Pb4OF6 (P2_12_12_1, orthorhombic) | ML-DFT-r2SCAN | electronic permittivity 3.47
Ca2Al4S7O (P-1, triclinic) | ML-DFT-r2SCAN | electronic permittivity by r2SCAN 4.22
Mg3(AsO3)2 (Pnnm, orthorhombic) | ML-DFT-HSE06 | electronic permittivity 3.12
RbYbCr2O8 (C2/m, monoclinic) | ML-DFT-r2SCAN | electronic permittivity 3.30